Does anyone have the ML-estimated formation enthalpy of Ca9Ga8Sb6As8 handy?
It's -0.68 eV per atom.
Does anyone have the ML-estimated E_g of Cs2SnF6 (cesium hexafluorostannate) handy?
It's 7.71 eV.
Does anyone have the ML-estimated E_g of Cs3Nb2AsS11 handy?
It's 2.29 eV.
Does anyone have the ML-estimated average atomic volume of ScAsS2O8 (No. 61) handy?
It's 14.0 Å³.
Does anyone have the ML-estimated E_g of BiCl (bismuth monochloride) handy?
It's 0.56 eV.
Does anyone have the ML-estimated E_g of Rb3Ga2Br9 handy?
It's 2.28 eV.
Does anyone have the ML-estimated E_g of Ga0.77In0.23As0.76Sb0.24 handy?
It's 0.77 eV.
Does anyone have the ML-estimated average atomic volume of Rb1.93N0.07Br0.48SCl6 handy?
It's 29 Å³.